Surrogate-model predictions for known or invented materials:

Crystal & Space group & Case & Theory & Remark & Result \\
\hline
amorphous YO$_2$ gate dielectric on GaN & - & - & ML-r2SCAN with hybrid band edges, after melting in r2SCAN & this method failed a lab check & conduction band offset (CBO, YO$_2$ relative to GaN) 1.6 eV \\
KPrS$_2$(10-11)/SnO$_2$(100) heterostructure & - & - & ML-r2SCAN+rVV10 with HSE06 band edges & 4f levels left out & VBO (KPrS$_2$ relative to SnO$_2$) 2.2 eV \\
RaSrMgMoO6 & Aem2 & at 300 K & ML-r2SCAN+U & - & isotopically pure κ$_{ph}$ 3.1 W m-1 K-1 \\
H$_2$I$_4$Ni$_5$O$_{16}$Se$_6$ & C2/c & - & ML-r2SCAN+U & - & conduction-band effective mass 7 m₀ \\